According to ML-r²SCAN with HSE06 band edges, PtPb4 on AlGaN2(0001) (remark: this method failed a lab check) has an electron barrier of 1.5 eV.
At the ML-r²SCAN+rVV10 level, Nb₂O₅-TiO₂-Y₂O₃ glass (19.8 mol% TiO₂ and 6.3 mol% Y₂O₃, balance Nb₂O₅) (remark: a learned potential made the glass) shows a formation energy of -3.0 eV/atom.
According to ML-r²SCAN+rVV10, BaGaGe₂As₃ (Pnma, orthorhombic) has a shear modulus of 28 GPa.
According to ML-r²SCAN, Ta₂NbNi₆Ru₃Pt₄ (P6̄m2, hexagonal) has a resistivity at 300 K of 42 μΩ cm.
At the ML-r²SCAN level, Gd₂GaS₅ (P2/c, monoclinic) shows a formation energy of -1.7 eV/atom.
At the ML-r²SCAN+rVV10 level, 1L PbI₂/NiTe₂ shows a unrelaxed work of separation of 0.2 J/m².
According to ML-r²SCAN, Sr₃AgAu₂ (Immm, orthorhombic) has a shear modulus of 17 GPa.
According to ML-r²SCAN, CaSe₃ (P4̄2₁m, tetragonal) (300 K) has an isotopically pure lattice thermal conductivity of 0.9 W/(m K).
According to ML-HSE06+D3, LiLa₂US₆ (P2₁/c, monoclinic) has a static dielectric constant of 20.
According to ML-HSE, interstitial H (Hᵢ) in LaTa₃O₉ (C2/m, monoclinic) (remark: further charges may be stable) has a transition level above valence band (+1/0) of 3.8 eV.
At the ML model of a dielectric-dependent hybrid+SOC level, the SrZr₀.₅Sn₀.₅O₃/BaHf₀.₂₅Ti₀.₇₅O₃ heterojunction, coherently strained to (001)-oriented SrTiO₃ (remark: this method failed a lab check) shows an electron barrier from the first layer into the second of -2.8 eV.
At the ML-r²SCAN+rVV10 with HSE06 band edges level, Te-site H (HTe) in TeSe₂ (R3̄m, rhombohedral) (at the chemical potential limit most favorable to the defect) (remark: further charges may be stable) shows a formation energy with Fermi level in mid gap of 1.0 eV.